{"formula": "BCo2Ta", "sg": "P-6m2, hexagonal", "xc": "ML-vdW-DF-cx", "formation enthalpy [eV per atom]": -0.43}
{"formula": "LiGaSe2 (lithium gallium selenide)", "sg": "Fd-3m, cubic", "xc": "ML-r2SCAN+rVV10", "formation enthalpy [eV per atom]": -0.88}
{"formula": "Ba2Ge2Se8", "sg": "R3, rhombohedral", "xc": "ML-r2SCAN", "formation enthalpy [eV per atom]": -0.94}
{"formula": "Ca3MgAu5", "sg": "Pmmn", "xc": "ML-r2SCAN", "formation enthalpy [eV per atom]": -0.76}